Estimates for ideal, clean interfaces

ML-estimated r²SCAN+rVV10 predicts that Pc Ag2ZnSiO4(010) on Fdd2 PtF4(110) has an ideal work of separation (W_sep) of 1.5 J m-2.
ML-estimated r²SCAN+rVV10 predicts that Pm-3m TmTl(100) deposited on P63/m Si3N4(10-10) (remark: this method failed a lab check: work of separation) has an ideal work of separation (W_sep) of 3.39 J m-2.
ML-estimated r²SCAN+rVV10 gives P21/m Pt6Si5(001) on P4/mmm FePt(100) an ideal work of separation (W_sep) of 4 J m-2.
ML-estimated r²SCAN+rVV10 gives Pbcn MgNb2O6(100) deposited on Cm AlGa3N4(010) [wurtzite (11-20)] an ideal work of separation (W_sep) of 1.61 J m-2.